Calculated results with some random noise added

1. molybdenite (MoS$_{2}$) in P6$_{3}$/mmc, F-Ti pair (F$_\text{S}$–Ti$_\text{Mo}$): approximate HSE06 charge-state transition level (-1/0) referenced to the VBM 0.28 eV
2. β-Ga$_{2}$O$_{3}$, C-Fe pair (C$_\text{O}$–Fe$_\text{Ga}$): approximate HSE06 charge-state transition level (-2/-1) referenced to the VBM 4.42 eV
3. wurtzite BeO, F-H pair (F$_\text{O}$–H$_\text{i}$): approximate HSE06 (remark: some electrons of F_O–H_i(-4) may be the host's own; F_O–H_i(-4) may not be converged; some electrons of F_O(-3) may be the host's own) binding energy for (F$_\text{O}$–H$_\text{i}$)′′′′ formed from F$_\text{O}$′′′ + H$_\text{i}$′ (positive if bound) 0.04 eV
4. BN in F-43m, Ag migration by the interstitial mechanism, zinc-blende, charge +1: approximate r2SCAN E$_{mig}$ for 3D diffusion 0.8 eV
5. baddeleyite-type HfO$_{2}$, S-Cu pair (S$_\text{O}$–Cu$_\text{i}$): approximate HSE06 (remark: S_O–Cu_i(+6) may not be converged; a level of S_O–Cu_i may be missing) charge-state transition level (+4/+6) under the CBM 5.15 eV
6. alpha-Ge, S-Si pair (S$_\text{Ge}$–Si$_\text{Ge}$): approximate HSE06 binding energy for (S$_\text{Ge}$–Si$_\text{Ge}$)$^{×}$ formed from S$_\text{Ge}^{×}$ + Si$_\text{Ge}^{×}$ (positive if bound) -0.13 eV
7. α-quartz SiO2 in P3221, As on Si's site next to F on O's site: approximate HSE06 charge-state transition level (-2/0) referenced to the VBM 7.02 eV
8. monoclinic ZrO2 in P21/c, Si on Zr's site next to Y on Zr's site: approximate HSE06 (remark: the host may rearrange around Si_Zr–Y_Zr(+1)) binding energy for (Si$_\text{Zr}$–Y$_\text{Zr}$)$^{•}$ formed from Si$_\text{Zr}^{•}$ + Y$_\text{Zr}^{×}$ (positive if bound) 0.58 eV
9. 4H-SiC in P63mc, interstitial H next to interstitial N: approximate HSE06 (remark: N_i can rearrange into a lower defect) binding energy for (H$_\text{i}$–N$_\text{i}$)$^{×}$ formed from H$_\text{i}^{•}$ + N$_\text{i}$′ (positive if bound) 3.62 eV
10. C in Fd-3m, S on C's site next to interstitial H: approximate HSE06 binding energy for (S$_\text{C}$–H$_\text{i}$)′ formed from S$_\text{C}^{×}$ + H$_\text{i}$′ (positive if bound) 1.82 eV
11. 3C-GaP, N-N pair (N$_\text{P}$–N$_\text{P}$): approximate HSE06 binding energy for (N$_\text{P}$–N$_\text{P}$)$^{×}$ formed from N$_\text{P}^{×}$ + N$_\text{P}^{×}$ (positive if bound) 0.05 eV
12. HfZrO4 in Pc, Al on Zr's site next to Mg on Hf's site, an ordered alloy: approximate HSE06 (remark: Al_Zr–Mg_Hf can rearrange into a lower defect) binding energy for (Al$_\text{Zr}$–Mg$_\text{Hf}$)′′′ formed from Al$_\text{Zr}$′ + Mg$_\text{Hf}$′′ (positive if bound) -0.22 eV
13. α-Al2O3 in R-3c, C on Al's site next to La on Al's site: approximate HSE06 (remark: C_Al–La_Al(+3) may not be converged; the host may rearrange around C_Al–La_Al(+3)) binding energy for (C$_\text{Al}$–La$_\text{Al}$)$^{•••}$ formed from C$_\text{Al}^{••}$ + La$_\text{Al}^{•}$ (positive if bound) 1.33 eV
14. rock-salt MgO, Sc-Ti pair (Sc$_\text{Mg}$–Ti$_\text{Mg}$): approximate HSE06 charge-state transition level (+2/+3) referenced to the VBM 2.7 eV
15. ZB GaAs, As-Ga pair (As$_\text{Ga}$–Ga$_\text{As}$): approximate HSE06 binding energy for (As$_\text{Ga}$–Ga$_\text{As}$)$^{•}$ formed from As$_\text{Ga}^{••}$ + Ga$_\text{As}$′ (positive if bound) 1.73 eV
16. c-BAs, Si-Si pair (Si$_\text{As}$–Si$_\text{As}$): approximate HSE06 binding energy for (Si$_\text{As}$–Si$_\text{As}$)′′ formed from Si$_\text{As}$′ + Si$_\text{As}$′ (positive if bound) -0.32 eV
17. HfSiO4 in I41/amd, Si on Hf's site next to Si on Hf's site: approximate HSE06 (remark: some electrons of Si_Hf–Si_Hf(-4) may be the host's own; Si_Hf–Si_Hf(-4) may not be converged) charge-state transition level (-4/-2) under the CBM 0.35 eV
18. α-SnO in P4/nmm, In-vacancy pair (In$_\text{Sn}$–Vac$_\text{Sn}$): approximate HSE06 charge-state transition level (-3/-1) under the CBM 0.83 eV
19. tetragonal GeO$_{2}$, vacancy-H pair (Vac$_\text{Ge}$–H$_\text{i}$): approximate HSE06 (remark: the host may rearrange around v_Ge–H_i(0); v_Ge–H_i can rearrange into a lower defect; the host may rearrange around v_Ge(-1); v_Ge can rearrange into a lower defect) binding energy for (Vac$_\text{Ge}$–H$_\text{i}$)$^{×}$ formed from Vac$_\text{Ge}$′ + H$_\text{i}^{•}$ (positive if bound) 2.22 eV
20. bixbyite In2O3 in Ia-3, Si on In's site next to a vacancy of In: approximate HSE06 (remark: the host may rearrange around Si_In–v_In(+3); the host may rearrange around Si_In–v_In(+2)) charge-state transition level (+2/+3) referenced to the VBM 0.24 eV
21. wurtzite GaN in P63mc, Mn on Ga's site next to a vacancy of Ga: approximate HSE06 binding energy for (Mn$_\text{Ga}$–Vac$_\text{Ga}$)$^{×}$ formed from Mn$_\text{Ga}^{×}$ + Vac$_\text{Ga}^{×}$ (positive if bound) 0.59 eV
22. wurtzite ZnO, Cl-vacancy pair (Cl$_\text{O}$–Vac$_\text{O}$): approximate HSE06 binding energy for (Cl$_\text{O}$–Vac$_\text{O}$)$^{•••}$ formed from Cl$_\text{O}^{•}$ + Vac$_\text{O}^{••}$ (positive if bound) -0.95 eV
23. ZB InP, Si-vacancy pair (Si$_\text{In}$–Vac$_\text{P}$): approximate HSE06 binding energy for (Si$_\text{In}$–Vac$_\text{P}$)$^{••}$ formed from Si$_\text{In}^{•}$ + Vac$_\text{P}^{•}$ (positive if bound) -0.58 eV
24. 2H-WSe2 in P63/mmc, Mo on W's site next to a vacancy of Se: approximate HSE06 binding energy for neutral pair from neutral constituents (positive if bound) 0.27 eV
25. c-Si, Al-Ge pair (Al$_\text{Si}$–Ge$_\text{Si}$): approximate HSE06 binding energy for E$_{F}$ = E$_{v}$ + E$_{g}$/2 (positive if bound) -0.14 eV
26. w-AlN, Sc-N pair (Sc$_\text{Al}$–N$_\text{i}$): approximate HSE06 binding energy for n-type limit, E$_{F}$ = E$_{c}$ (positive if bound) 1.15 eV
27. NiSi2 in Fm-3m, Nb migration by the vacancy mechanism, fluorite-type, on Ni's site, paired with a vacancy of Ni: approximate r2SCAN (remark: The r2SCAN search in 96 sites also met a path whose top is at only about 2.6 eV) E$_{mig}$ for 3D diffusion 2.87 eV
28. zinc-blende GaSb in F-43m, Zn on Ga's site next to a vacancy of Ga: approximate HSE06 binding energy for (Zn$_\text{Ga}$–Vac$_\text{Ga}$)′′′ formed from Zn$_\text{Ga}$′ + Vac$_\text{Ga}$′′ (positive if bound) -0.3 eV
29. zinc-blende ZnSe, diffusion of Se-site S via Se vacancies, charge state 0: approximate r2SCAN E$_{mig}$ for 3D diffusion 2.49 eV
30. cubic ZnTe, Cl-vacancy pair (Cl$_\text{Te}$–Vac$_\text{Zn}$): approximate HSE06 binding energy for neutral pair from neutral constituents (positive if bound) 3.03 eV
31. hexagonal La$_{2}$O$_{3}$, interstitial Ge (Ge$_\text{i}$) diffusion, charge state +4: approximate r2SCAN (remark: The lowest form's or the saddle's largest moves, in the smaller cell and then in HSE06, add up to over 0.8 Å, so HSE06's value is less sure) E$_{mig}$ within the (0 0 1) plane 1.53 eV
32. rhombohedral LaAlO$_{3}$, interstitial K (K$_\text{i}$) diffusion, charge state +1: approximate r2SCAN E$_{mig}$ for 3D diffusion 1.36 eV